The numbers that follow are not calculations or measurements: all are machine-learned estimates of what the specified method would give. Some random noise has been added.

[ML-r2SCAN+rVV10] The work of separation for the Al(001)/B-ended aluminium diboride-type AlB2(0001) junction incorporating 5.4 atoms/nm² of H (remark: this method has passed no lab check, and failed one on pairs that react) is 1.9 J/m².
What does ML-r2SCAN+rVV10 give for the work of separation (relaxed separated slabs minus the joined interface, per unit area, with the impurity on its preferred side) of Sb(0001) on MnP-type NiSi(111) with O at an areal density of 9.7 nm^-2 between them (remark: this method has passed no lab check, and failed one on pairs that react)? 0.5 J/m².
Method: ML-r2SCAN+rVV10; property: work of separation after relaxation; structure: the Al3Sc(111)/Ta2C(01-11) (anti-CdI2 structure) stack with 1.2e15 atoms/cm² of N between the layers (remark: this method has passed no lab check, and failed one on pairs that react); value: 2.0 J/m2.
Here the relaxed separation work (lower of the values for leaving the impurity on the film or on the substrate) for W(110) deposited over Cl at 9.9 atoms per nm² on TaN-ended Ta2N(10-11) (ε-Fe2N structure) (remark: this method has passed no lab check, and failed one on pairs that react) is given by ML-r2SCAN+rVV10 as about 0.96 J/m2.
In this work, the relaxed separation work for an overlayer of Bi(0001) on Ta-ended Ta2AlC(0001) (211 MAX structure) with O impurities at 8.2e14 cm⁻² at the buried interface (remark: this method has passed no lab check, and failed one on pairs that react) at the ML-r2SCAN+rVV10 level is about 0.65 J/m2.
ML-r2SCAN | the TiN(001)/Al2O3(0001) (corundum structure) boundary decorated with H at 0.21 monolayer coverage (remark: not checked against measurements) | relaxed work of separation (cost per unit area of detaching the film, with the impurity on the more favourable face) | 0.0 J/m2
ML-r2SCAN+rVV10 | the RuAl(110)/MoB2(10-14) (rhombohedral MoB2 structure) boundary decorated with 0.75 ML of Ti (remark: this method has passed no lab check, and failed one on pairs that react) | relaxed separation work (lower of the values for leaving the impurity on the film or on the substrate) | 4.8 J/m²
We consider Ni(111)/Ti-ended 312 MAX-type Ti3AlC2(0001) with Cl at 0.36 monolayer coverage between film and substrate (remark: not checked against measurements), for which the ML-r2SCAN relaxed separation work is 0.9 J/m².
Note that the ML-r2SCAN work of separation (relaxed, with the impurity staying on whichever surface gives the lower energy) for W(110)/δ-MoN-type MoN(10-11) with 0.83 ML of N between film and substrate (remark: not checked against measurements) is 2.56 J/m².
